Surrogate-model predictions

Formula	Method	Remark	Work of separation [J/m²]
dysprosium(0001) [P63/mmc] on top of 6H silicon carbide (0001)B	ML-r²SCAN+rVV10	this method failed a lab check: work of separation	4.67
YGe3(021) [Cmcm] on top of thorium(IV) nitride (01-15) [R-3m]	ML-r²SCAN+rVV10	this method failed a lab check: work of separation	1.45
YGa2(11-20) [P6/mmm] on top of thorium tetrachloride (100) [I41/amd]	ML-r²SCAN+rVV10	this method failed a lab check: work of separation	0.45
ytterbium disilicide (11-20) [P6/mmm] on top of strontium peroxide (001) [I4/mmm]	ML-r²SCAN+rVV10	this method failed a lab check: work of separation	1.55
antimony(0001) [R-3m] on top of tantalum(100) [Im-3m]	ML-r²SCAN+rVV10	-	2.63
LaCuO3(10-14) [R-3c] on top of Co2MnGa(110) [Fm-3m]	ML-r²SCAN+rVV10	-	3.26
Pb(111) on VC(001) (rock salt structure)	ML-r²SCAN+rVV10	this method has passed no lab check, and failed one on pairs that react	0.94
PrMg2(110) [Fd-3m] on top of dysprosium oxide (110) [Ia-3]	ML-r²SCAN+rVV10	this method failed a lab check: work of separation	1.7
Ti3Ge(101) [I-4] on top of HZO(10-2) [P21] [ferroelectric hafnia (210)]	ML-r²SCAN+rVV10	this method failed a lab check: work of separation	2.46
Al-terminated Ti2AlN(0001) (211 MAX type)/lanthanum(111) interface	ML-r²SCAN+rVV10	this method has passed no lab check, and failed one on pairs that react	2.35
disilicon dinitride oxide (010) (sinoite type)/silver(001) interface	ML-r²SCAN+rVV10	this method failed its lab check	1.21
molybdenum phosphide (0001) [P-6m2] on top of cobalt monoboride (001) [Pnma]	ML-r²SCAN+rVV10	-	5.07
BaAg5(10-10) [P6/mmm] on top of barium orthoplumbate (001) [I4/mmm]	ML-r²SCAN+rVV10	this method failed a lab check: work of separation	1.09
Pnma SrZnO2(001) on P3121 GeO2(10-10)	ML-r²SCAN+rVV10	-	2.73
molybdenum diphosphide (021) [Cmc21] on top of SrCuAs(0001) [P63/mmc]	ML-r²SCAN+rVV10	this method failed a lab check: work of separation	1.22
Sn-terminated zirconium tin carbide (0001) (211 MAX type)/scandium(0001) interface	ML-r²SCAN+rVV10	this method has passed no lab check, and failed one on pairs that react	3.35
Ag3Sn(100) [Pmmn] on top of Cu6Sn5(001) [C2/c]	ML-r²SCAN+rVV10	-	1.68
P21/c Ba2TiO4(001) on Pmn21 Cu3PSe4(010)	ML-r²SCAN+rVV10	-	0.69
P4/mmm Sr2Nb5O9(001) on Fm-3m K2Te(110)	ML-r²SCAN+rVV10	this method failed a lab check: work of separation	0.65
P4132 Nb3Al2C(100) on I4/mcm Mo5Ge3(100)	ML-r²SCAN+rVV10	-	3.21
magnesium diboride (10-10) [P6/mmm] on top of nickel germanide (101) [Pnma]	ML-r²SCAN+rVV10	-	3.32
Bi2Al4O9(010) [Pbam] on top of aluminum arsenide (110) [F-43m]	ML-r²SCAN+rVV10	-	0.81
YPt3(110) [Pm-3m] on top of calcium stannate (010) [Pnma]	ML-r²SCAN+rVV10	this method failed a lab check: work of separation	2.08
Ir(111) on Ga-ended Ti2GaC(0001) (211 MAX structure)	ML-r²SCAN+rVV10	this method has passed no lab check, and failed one on pairs that react	4.38